Within ML-r²SCAN with HSE06 band edges, HfOs on InAlAs2(110) (remark: this method failed a lab check) is found to have an electron barrier of 0.41 eV.

CFeU (space group C2/m, #12) was studied in ML-DFT-r2SCAN, where its shear modulus equals 64 GPa.